{"formula": "Bi₄PtPd₂", "sg": "C2/m, monoclinic", "xc": "ML-r2SCAN+rVV10", "compression modulus [GPa]": 91}
{"formula": "YNi3Pd2", "sg": "P6/mmm", "xc": "ML-r2SCAN meta-GGA", "remark": "without LO-TO splitting", "highest-frequency Γ mode without LO–TO splitting [cm-1]": 292}
{"formula": "amorphous Sb₁₃Ge₆Te₈₁", "xc": "ML-r2SCAN+D3", "remark": "a learned potential made the glass", "predicted electronic gap not counting tail states [eV]": 0.86}
{"formula": "TiW2O6", "sg": "Fdd2", "xc": "ML-HSE06 hybrid DFT", "clamped-ion dielectric permittivity ε(∞)": 9.6}
{"formula": "AlLaTeO₆", "sg": "P312, trigonal", "xc": "ML-r2SCAN meta-GGA", "compression modulus [GPa]": 150}
{"formula": "OsPtFe₃", "sg": "Pm-3m, cubic", "xc": "ML-DFT (PBEsol)", "electron-phonon resistivity at 300 K [μΩ-cm]": 21.1}
{"formula": "HgMgTe₂", "sg": "Pmn2₁, orthorhombic", "xc": "ML-r2SCAN+rVV10", "compression modulus [GPa]": 40.2}
{"formula": "W₃Rb₂Cs₆SeCl₂₄", "sg": "P2/c, monoclinic", "xc": "ML-r2SCAN+U+rVV10", "effective mass of holes [m0]": 6.6}
{"formula": "V₃GeN", "sg": "Cmcm, orthorhombic", "case": "Va(N)⁰, N-rich", "xc": "ML-r2SCAN meta-GGA", "formation energy E_f [eV]": 2.78}
{"formula": "P42/mnm GeO2(100) on Fm-3m MgS(100)", "xc": "ML-r2SCAN+rVV10", "remark": "this method failed a lab check", "separation work [J m-2]": 0.51}
{"formula": "LiAl3Bi9O23", "sg": "C2/m", "xc": "ML-r2SCAN+rVV10", "predicted band gap [eV]": 0.00}
{"formula": "amorphous Si₂₄Ge₁₁S₃₉Se₂₆", "xc": "ML-r2SCAN+D3", "remark": "a learned potential made the glass", "predicted electronic gap not counting tail states [eV]": 2.40}